compound	symmetry	theory	daylight through a 10 nm film [%]
Ti2TcBe	P4/mmm	ML-r2SCAN	16
Ba4YMg5Sc3Rh9	P4/mmm	ML-r2SCAN	35
Y8SiGe3Ir12	I4	ML-r2SCAN	24
ZrZn3	Pmm2	ML-r2SCAN	26
Y2PdAl10	I4/mmm	ML-r2SCAN	15
Pt2CuAg	R3m	ML-r2SCAN	27
Ca3Pd3Au2	P-62m	ML-r2SCAN	39
Sn3Ni	I4/mmm	ML-r2SCAN	16
Y2Zn3Si4Au	P-4m2	ML-r2SCAN	17
Nb6InSb	Pm-3	ML-r2SCAN	18
Ba3Pd7Au2	R-3m	ML-r2SCAN	23
Y2Al3Cu25Pt30	Immm	ML-r2SCAN	23
Tb2RhGe3	Fmmm	ML-r2SCAN	24
Hf5C4	R-3m	ML-r2SCAN	32
Sr3MgSi6Pd9Au5	Cmmm	ML-r2SCAN	36
MgMo3P2	C2/m	ML-r2SCAN	20
Sr2Zn17	R-3m	ML-r2SCAN	13
CeMnSi	P4/nmm	ML-r2SCAN	27
Zn7Al	Fm-3m	ML-r2SCAN	26
La2Pd2Pb	P4/mbm	ML-r2SCAN	30
La5AgSi3	P63/mcm	ML-r2SCAN	24
Ca4AuGa3	Pmm2	ML-r2SCAN	39
HfTaCo2	P4/mmm	ML-r2SCAN	24
Pd3Au4Zn	P4/mmm	ML-r2SCAN	29
V3Mn	R-3m	ML-r2SCAN	15
Ba70Tb5Cu3Ag2	C2/m	ML-r2SCAN	49
ZrNiZn3	P21/m	ML-r2SCAN	23
ZrMg4In	F-43m	ML-r2SCAN	17
LaNi2IrAl4	R-3m	ML-r2SCAN	32
Sc3Zn7In4	C2/m	ML-r2SCAN	19
HgSn2Bi2	C2/m	ML-r2SCAN+rVV10	15
Y6BiSb5	C2/m	ML-r2SCAN+rVV10	35